Surrogate-model predictions

Formula & Method & Remark & Ideal work of separation [J m-2] \\
\hline
NbB$_{2}$(10$\bar{1}$1) [P6/mmm] on GaP(110) [F$\bar{4}$3m] & ML-estimated r²SCAN+rVV10 & this method failed a lab check: work of separation & 1.45 \\
P6222 NbGe2(10-11) on P-3m1 Sb2Te(0001) & ML-estimated r²SCAN+rVV10 & - & 1.13 \\
Os(0001) on Li2O(111) (antifluorite structure) & ML-estimated r²SCAN+rVV10 & this method failed a lab check: a work of adhesion's change between two substrates & 0.84 \\
I4/mmm Y2BiO2(103) on C2/c SrAl4O7(100) & ML-estimated r²SCAN+rVV10 & this method failed a lab check: work of separation & 0.99 \\